# Approximate values from a learned model for materials that may not exist (not simulated directly)

The Cu_Mg + Mg_Cu antisite pair in Cu₂Hg₂MgTe₅ (I-4m2, #119) (charge: 0) was studied in ML-r²SCAN+rVV10, where its energy cost of swapping two nearby atoms equals 0.0 eV.

A neutral N vacancy in Mg4HfN4 (C2/m) (N-rich) was studied in ML-r2SCAN, where its E_f equals 3.2 eV.

Within ML-r²SCAN+rVV10 with HSE06 band edges, a BaMoO₃(110) [Pm-3m] contact on BaTiO₃(010) [Amm2] (remark: this method failed a lab check) is found to have an electron injection barrier of 0.4 eV.

LiC(101) [Immm] grown on RbTmO₂(0001) [R-3m] was studied in ML-r²SCAN+rVV10 with HSE06 band edges (remark: 4f levels left out), where its ΔEv (LiC relative to RbTmO₂) equals -3.5 eV.

Within ML-r2SCAN, the Co_Zr + Zr_Co antisite pair in Co₃Zr₅ (P6₃/mcm, #193) (charge: 0) is found to have an energy cost of swapping two nearby atoms of 1.9 eV.

amorphous niobium-hydrogen (80 at.% Nb and 20 at.% H, 2.096 g/cc) was studied in ML-r²SCAN+rVV10 (remark: a learned potential made the glass), where its elastic modulus equals 120 GPa.

RaSrTi2W4O14 (Cmcm) was studied in ML-r2SCAN, where its shear modulus equals 89 GPa.

Nb₂SrK₂O₇ (R3, #146) was studied in ML-r²SCAN+rVV10, where its predicted Eg equals 2.7 eV.

Within ML-r²SCAN+U, SrTcI4 (C2/c) is found to have a predicted Eg of 1.5 eV.

Within ML-r2SCAN, the ZrSi–AlGaN₂(000-1) interface is found to have an interfacial energy γ of 0.6 J/m².

Within ML-HSE06 + SOC, the Si₁₋ₓGeₓ (x = 0.34375)/Si₀.₀₆₂₅Ge₀.₈₇₅Sn₀.₀₆₂₅ interface, pseudomorphic on Si₀.₇₅Ge₀.₂₅(001) (remark: this method failed a lab check) is found to have a ΔEv (Si₀.₆₅₆₂₅Ge₀.₃₄₃₇₅ relative to Si₀.₀₆₂₅Ge₀.₈₇₅Sn₀.₀₆₂₅) of -0.8 eV.

a Pt(111) contact to monolayer MoSi₂N₄ was studied in ML-r²SCAN+rVV10 with HSE06 band edges (remark: this method failed a lab check), where its electron injection barrier equals 1.4 eV.

a-Si₀.₇₉P₀.₁₄La₀.₀₇Ox was studied in ML-r2SCAN (remark: a learned potential made the glass), where its static dielectric constant equals 4.8.

a-Ta₀.₈₅Mg₀.₁₅Ox was studied in ML-r²SCAN+rVV10 (remark: a learned potential made the glass), where its formation energy E_f equals -3.0 eV atom⁻¹.

Within ML-HSE06, Si₃Mo₂PdO₁₂ (P4/mbm, #127) is found to have an electronic contribution to the dielectric constant of 3.8.

Selenium-site fluorine (FSe) in Cu₂SiSe₃ (Cc, #9) (optimal growth conditions for forming the defect) was studied in ML-r²SCAN with HSE06 band edges (remark: further charges may be stable), where its defect formation energy with EF halfway between the VBM and CBM equals 1.7 eV.

amorphous Co59Ni31Zr10 was studied in ML-r2SCAN (remark: a learned potential made the glass; the modulus is about 15% above a fully relaxed glass's), where its elastic modulus equals 142 GPa.

Within ML-r²SCAN+U, V₂Tb₂O₇ (Fd-3m, #227) is found to have a bulk modulus B0 of 210 GPa.

CsNa2CrO4 (Fmm2) was studied in ML-r²SCAN+U, where its enthalpy of formation equals -2.0 eV atom⁻¹.

Within ML-HSE06, Li2Mg4V2Cr3F18 (R-3) is found to have a predicted Eg of 3.0 eV.

LiCl(100) [Fm-3m] on a Rb₂S₃(010) [Cmc2₁] substrate was studied in ML-r²SCAN+rVV10 (remark: this method failed a lab check), where its work of separation (WoS) equals 0.3 J/m².

Within an ML model of a learned potential, a-Te₀.₃₉As₀.₃₇Sb₀.₁₄Si₀.₁ is found to have a ρ of 5.1 g cm⁻³.

Within ML-HSE06, Hf₂AsS₂ (R-3m, #166) is found to have a predicted Eg of 0.0 eV.

An isolated Ag solute atom in beta-wolfram was studied in ML-r2SCAN, where its solution energy referenced to the solute's elemental chemical potential equals 2.4 eV.

TlErS₂(0001) [R-3m] grown on InP(110) [F-43m] was studied in ML-r²SCAN+rVV10 with HSE06 band edges (remark: 4f levels left out), where its ΔEv (TlErS₂ relative to InP) equals 0.9 eV.

Within ML-r²SCAN+rVV10, a-Si₀.₆₃P₀.₁₉Al₀.₁₈Ox (remark: a learned potential made the glass) is found to have an elastic modulus of 66 GPa.

A (0001)-oriented surface of Ga₄Sb₃Se₄ (P312, #149) (from the bulk band edges) was studied in ML-r2SCAN, where its ionization energy equals 4.9 eV.

Mn8Te7H4N2 (P21/c) was studied in ML-r2SCAN, where its mean linear CTE at 300 K equals 18 ×10⁻⁶ K⁻¹.

Li4Hf3GeO11 (P21/c) was studied in ML-r2SCAN, where its enthalpy of formation equals -2.8 eV atom⁻¹.

Within ML-HSE06 + SOC, the ZnₓMg₁₋ₓS (x = 0.125)/In₀.₁₈₇₅Al₀.₈₁₂₅As₀.₄₃₇₅Sb₀.₅₆₂₅ interface, pseudomorphic on GaAs(001) (remark: this method failed a lab check) is found to have a ΔEv (Zn₀.₁₂₅Mg₀.₈₇₅S relative to In₀.₁₈₇₅Al₀.₈₁₂₅As₀.₄₃₇₅Sb₀.₅₆₂₅) of -2.5 eV.

Within ML-r2SCAN, the Ti₃Pt–GaAs(100) interface is found to have an interfacial energy γ of 0.2 J/m².

a Pb(111)/Y₂O₃(110) (bixbyite structure) stack was studied in ML-r²SCAN+rVV10 (remark: this method failed a lab check), where its interfacial cleavage energy equals 0.7 J/m².